Neural-network predictions (not calculations):

| Formula | Theory | Remark | Electron barrier from the first layer into the second [eV] |
|---|---|---|---|
| In$_{0.5625}$Al$_{0.4375}$As$_{0.6875}$Sb$_{0.3125}$/In$_{0.6875}$Al$_{0.1875}$Ga$_{0.125}$P heterojunction on a (001) In$_{0.0625}$Al$_{0.9375}$P substrate | ML-HSE06 with spin–orbit coupling | this method failed a lab check | 0.3 |